formula & symmetry & case & method & remark & result \\
\hline
ScSn3Al & P21/c & (31-2) surface & ML-r2SCAN & - & work function Φ 4.14 eV \\
monolayer ZrSe2 on PdTe2 & - & - & ML-r2SCAN+rVV10 & - & work of adhesion W_adh for rigid separation 0.27 J/m² \\
Sr2GeSe4(100) deposited on La2Zr2O7(110) & - & - & ML-r2SCAN+rVV10 & this method failed a lab check & work of interfacial separation 0.63 J/m² \\
CdMgS (Cd content 12.5%)/GaAsP (P content 68.75%), coherently strained to (001)-oriented AlP0.75Sb0.25 & - & - & ML-HSE06+SOC & this method failed a lab check & conduction band step from Cd0.125Mg0.875S to GaAs0.3125P0.6875 -0.15 eV \\
SiGe(110) contacted by YS & - & - & ML-r2SCAN & - & interface energy 0.62 J/m² \\
crystalline CuBe/amorphous HfSiO4 gate stack & - & - & ML-r2SCAN & a learned potential made the glass; this method failed a lab check & effective work function 4.32 eV \\
CY on amorphous HfSiO4 & - & - & ML-r2SCAN & a learned potential made the glass & work of adhesion Wad for rigid separation 2.44 J/m² \\
AlGaP (Al content 68.75%)/AlGaAs (Al content 81.25%), coherently strained to (001)-oriented Al0.8125Ga0.1875As & - & - & ML-HSE06+SOC & this method failed a lab check & valence band step from Al0.8125Ga0.1875As to Al0.6875Ga0.3125P -0.23 eV \\